Estimated by a model fitted to DFT

ML-DFT-HSE06 predicts that the Mo–B complex ($\mathrm{Mo_{Ga}}$–$\mathrm{B_{Ga}}$) in GaN has a binding energy (positive if they attract) (between neutral defects) of 0.26 eV.

ML-estimated DFT-HSE06 predicts that the Li–F complex ($\mathrm{Li_{Si}}$–$\mathrm{F_{O}}$) in alpha-quartz SiO$_{2}$ [No. 154] has a binding energy (positive if they attract) (F_O(+1) + Li_Si(0) → F_O–Li_Si(+1)) of 2.57 eV.

ML-estimated DFT-HSE06 predicts that the Ba–Al complex ($\mathrm{Ba_{Hf}}$–$\mathrm{Al_{Hf}}$) in orthorhombic HfO$_{2}$ [No. 29] has a binding energy (positive if they attract) (Al_Hf(-1) + Ba_Hf(-2) → Al_Hf–Ba_Hf(-3)) of 0.41 eV.

ML-estimated DFT-HSE06 gives the B–Al complex ($\mathrm{B_{Sr}}$–$\mathrm{Al_{Ti}}$) in tetragonal SrTiO$_{3}$ a binding energy (positive if they attract) (Al_Ti(-1) + B_Sr(-1) → Al_Ti–B_Sr(-2)) of 0.04 eV.

ML-DFT-HSE06 gives the Be–Cl complex ($\mathrm{Be_{i}}$–$\mathrm{Cl_{O}}$) in bixbyite In$_{2}$O$_{3}$ [No. 206] a binding energy (positive if they attract) (Cl_O(+1) + Be_i(+2) + 2 e⁻ → Cl_O–Be_i(+1)) of -0.58 eV.

ML-DFT-HSE06 gives Mo on Zr's site next to interstitial vanadium (V, which isn't a vacancy) in monoclinic ZrO2 [P21/c] a binding energy (positive if they attract) (Mo_Zr(+2) + vanadium_i(+3) → Mo_Zr–vanadium_i(+5)) of -0.91 eV.

surrogate DFT-HSE06 gives the W–Re complex ($\mathrm{W_{Ca}}$–$\mathrm{Re_{Ca}}$) in cubic CaF$_{2}$ [No. 225] a binding energy (positive if they attract) (Re_Ca(+1) + W_Ca(+2) → Re_Ca–W_Ca(+3)) of -0.17 eV.

surrogate DFT-HSE06 predicts that the K–F complex ($\mathrm{K_{i}}$–$\mathrm{F_{i}}$) in argutite (GeO$_{2}$) has a binding energy (positive if they attract) (Fermi level at mid-gap) of 0.82 eV.

surrogate DFT-HSE06 gives the Zr–In complex ($\mathrm{Zr_{Sn}}$–$\mathrm{In_{Sn}}$) in rutile SnO$_{2}$ a binding energy (positive if they attract) (In_Sn(-1) + Zr_Sn(0) → In_Sn–Zr_Sn(-1)) of 0.12 eV.

surrogate DFT-HSE06 gives the Sb–P complex ($\mathrm{Sb_{C}}$–$\mathrm{P_{C}}$) in cubic diamond (C) a binding energy (positive if they attract) (Fermi level at mid-gap) of -3.35 eV.

ML-estimated DFT-HSE06 predicts that Mn on Cu's site next to Si on Cu's site in Cu2O [Pn-3m] has a binding energy (positive if they attract) (Mn_Cu(+1) + Si_Cu(+1) → Mn_Cu–Si_Cu(+2)) of -0.28 eV.

surrogate DFT-HSE06 gives Be on In's site next to Sn on In's site in InGaZnO4 [P2/m] (an ordered alloy) a binding energy (positive if they attract) (Be_In(0) + Sn_In(+1) → Be_In–Sn_In(+1)) of 0.05 eV.